Q: What does ML-HSE06 give for (NF4)2Ru(F2P2O7)2·2H2O [P-1, #2]?
A: The predicted E_gap is 2.41 eV.

Q: What does ML-r2SCAN+rVV10 with HSE06 band edges give for the interface between Rh(111) and Sb2O3(100) (valentinite type)?
A: The n-type SBH is 1.46 eV.

Task: estimate the ML-r2SCAN+rVV10 result for Cs7AgPb8 [P2, #3].
Answer: me* 0.66 m_e

Task: estimate the ML-r2SCAN result for Ti13Nb2V2Sb3P2 [R3m, #160].
Answer: formation energy per atom -0.52 eV atom⁻¹